Calculated results with some random noise added

Calculations on the nearest-neighbour pair of a single Hf atom replacing Al and Hf substituting for Al in theta-Al2O3 in C2/m with approximate HSE06 (remark: the host may rearrange around Hf_Al–Hf_Al(-1); the host may rearrange around Hf_Al–Hf_Al(-2)) yield a location of ε(-1/-2) above the valence band edge of 5.96 eV.